A fitted model's guesses for materials that may not exist.

We ran ML-HSE06 hybrid DFT on interstitial H in La3Mo4O16F (P-1) (remark: further charges may be stable) and found that its transition level above valence band (+1/0) is 3.9 eV. When the PdBi₂/c-BN (001) contact is calculated with ML-r2SCAN with HSE06 band edges (remark: this method failed a lab check), the electron barrier is 2.9 eV. When tristrontium aluminate (R-3) is calculated with ML-r2SCAN meta-GGA, the hole mass is 4 m_e. When HfAuAl (I4mm) is calculated with ML-r2SCAN meta-GGA, the phonon-limited resistivity at 300 K is 22 μΩ cm. We ran ML-r2SCAN+D3 on amorphous Se₄₁S₂₆As₂₃Ge₁₀ (remark: a learned potential made the glass) and found that its predicted gap without tail states is 1.9 eV. When amorphous Se₃₈S₃₂As₃₀ is calculated with ML-r2SCAN+rVV10 (remark: a learned potential made the glass), the formation energy is 0.0 eV/atom. We ran ML-HSE06 hybrid DFT on amorphous Si₀.₆Y₀.₃₂Al₀.₀₈O₀.₉₄N₀.₅₇ (remark: a learned potential made the glass) and found that its predicted gap with tail states is 4.4 eV. We ran ML-r2SCAN meta-GGA on Fe₀.₇P₀.₃ glass (remark: a learned potential made the glass) and found that its density is 6.9 g/cm³. When Ba₂LuNi₂Te₃O₁₄ (C2/c) is calculated with ML-DD-RSH-CAM with spin-orbit coupling, the predicted band gap is 3.5 eV. When Ca₆NdSn₁₂BiN₈O₂₂ (Ama2) is calculated with ML-r2SCAN meta-GGA, the electronic permittivity is 4.9. When the NaSbO₃/LaAlₓSc₁₋ₓO₃ (x = 0.5) heterojunction on SrHf₀.₂₅Ti₀.₇₅O₃(001) is calculated with an ML model of a dielectric-dependent hybrid + SOC (remark: this method failed a lab check), the hole barrier from the first layer into the second is -0.7 eV. We ran an ML model of a learned potential on amorphous S₄₀As₃₉Ge₁₂Se₉ and found that its density is 3.4 g/cm³. When a neutral O vacancy in BiScO (P4/nmm) (O-rich) is calculated with ML-r2SCAN meta-GGA, the defect formation energy is 5.9 eV. When Ca₂TmGaSe₅ (Cmc2₁) is calculated with ML-r2SCAN+rVV10, the energy of formation is -1.8 eV/atom. We ran ML-r2SCAN meta-GGA on MgHf₂Pt₃ (Imma) and found that its plasma frequency is 4.5 eV. We ran ML-r2SCAN meta-GGA on the (211) surface of Pt3Sn (I4/mmm) and found that its surface energy is 1.5 J/m2. We ran ML-r2SCAN+U on Zn₂TeO₂(PO₄)₂ (C2/m) and found that its predicted band gap is 3.2 eV. We ran ML-HSE06 hybrid DFT on SrMgP₃O₂N₅ (P2₁/c) and found that its electronic permittivity is 3.5. We ran ML-HSE06 + SOC on the In₀.₁₈₇₅Al₀.₄₃₇₅Ga₀.₃₇₅As/ZnₓMg₁₋ₓTe (x = 0.75) heterojunction on GaSb(001) (remark: this method failed a lab check) and found that its electron barrier from the first layer into the second is 1.0 eV. When the amorphous Al₂O₃/crystalline Mo₃AlC₄ interface is calculated with ML-r2SCAN meta-GGA (remark: a learned potential made the glass), the unrelaxed work of separation is 1.5 J/m². We ran ML-r2SCAN+rVV10 on the Os (10-10)–1L-PdSe₂ interface and found that its unrelaxed work of separation is 4.6 J/m². We ran ML-r2SCAN meta-GGA on the (001) surface of FeBeB (Cmcm) and found that its work function is 4.4 eV. We ran ML-r2SCAN meta-GGA on Cu₂CoAl (P2₁/m) and found that its energy of formation is -0.1 eV/atom. When the (011) surface of Lu17Al6VO36 (P1) is calculated with ML-r2SCAN meta-GGA, the ionization energy is 3.7 eV. When AgAlGeSe4 (Pa-3) is calculated with ML-r2SCANh (remark: without LO-TO splitting), the top optical phonon is 366 cm-1. When Na3GaB4O9 (P21/m) is calculated with ML-HSE06 hybrid DFT, the electronic permittivity is 2.5. When SrCo₄B(11-21) surface (P6/mmm) is calculated with ML-r2SCAN meta-GGA, the surface energy is 1.5 J/m2. We ran ML-r2SCAN with HSE06 band edges on a Sb_Te center in magnesium orthotellurate (R-3) (remark: further charges may be stable) and found that its transition level above valence band (0/-1) is 1.4 eV. When amorphous Si₀.₅₃Y₀.₄₇O₁.₀₉N₀.₄₅ is calculated with ML-r2SCAN meta-GGA (remark: a learned potential made the glass), the predicted gap with tail states is 3.6 eV. We ran ML-r2SCAN with HSE06's shift on amorphous B₀.₈₆Ca₀.₁₄O₀.₅₇N₀.₅₇ (remark: a learned potential made the glass; this method failed a lab check) and found that its predicted Tauc gap is 5.0 eV. We ran ML-r2SCAN+rVV10 on Cs₂TcI₆ (Fm-3m) and found that its energy of formation is -1.0 eV/atom. When SrGeP₂O₈ (P-3) (at a temperature of 300 K) is calculated with ML-r2SCAN meta-GGA, the isotopically pure lattice thermal conductivity is 2.7 W/(m K).